Machine-learning estimates, not calculations

1. Pm-3m FeNi3(100) on C2/m MgMoO4(110): ML-r²SCAN+rVV10 (remark: this method failed a lab check: work of separation) work per unit area to separate the interface into two free surfaces 1.08 J/m2